crystal, space group, theory, ρλ figure of merit along the worst transport axis [×10⁻¹⁶ Ω m²]
SrYSi2Ru2Rh4, P4/mmm, ML-DFT-r2SCAN, 23.9
YMgSi4, C2/m, ML-DFT-r2SCAN, 41.9
V3PdB4, Pmmm, ML-DFT-r2SCAN, 23.3
Ca3Ga9Sc2, Immm, ML-DFT-r2SCAN, 29.2
Sr3Eu4, Immm, ML-DFT-r2SCAN, 87
Er5Ca3, Amm2, ML-DFT-r2SCAN, 63
La3Sn2Al4, C2/m, ML-DFT-r2SCAN, 34.9
Ba2Ag6In, C2/m, ML-DFT-r2SCAN, 29.6
Cu2HfAl, P6_3/mmc, ML-DFT-r2SCAN, 21.4
CoIr4CuZr2, P4/mmm, ML-DFT-r2SCAN, 22.7
Gd6Mn3Ga8Ni, Pm, ML-DFT-r2SCAN, 62
Ti12AgC8O8, R-3m, ML-r2SCAN+rVV10, 281